Estimates, from a fitted model

Columns: ML-estimated bandgap [eV]; ML-estimated fusion temperature [kelvin]; ML-estimated bulk modulus [GPa]
CsBiSO (R-3m) | 1.89 980 26
Ba3Si2Ag2Se8 | 2.48 1300 40
Na5GaSe4 | 2.80 1100 26
Hg3O4Os | 1.50 1100 62
NbGdSr2O6 | 3.98 2500 140
Na3B2Ta3O12 | 4.28 1700 150
InAsSe | 1.12 1100 31
Bi0.54Y0.46VO4 | 2.59 1500 110
Ag2SnCs2S4 | 2.79 1100 20
LaLiGeS4 | 3.18 1300 42
Sr0.75Ba0.25O | 4.82 2400 90
Rb2AgBi0.33Sb0.67Br6 (Fm-3m) | 2.08 770 23
Lu0.5Sc0.5VO4 | 3.53 2000 150
RbScTe2 | 1.70 1400 31
EuGdLiS3 | 1.94 1700 52
Yb1.82Fe0.18O3 | 3.99 2300 150
KHo3H2O5F2 | 5.87 1500 90
LuSb2S4 | 1.41 1100 39
Sn2Na12H2Se9 | 2.20 860 21
Zn2InScS5 | 2.62 1500 65
Ba2MnAl2Se6 | 2.73 1300 37
Ti3Sb3Os3S7 | 0.66 1400 80
CuIn0.95Al0.05Se2 (I-42d) | 1.05 1200 57
Al0.28Ga3.72CO4 (Cmc2_1) | 4.01 1600 120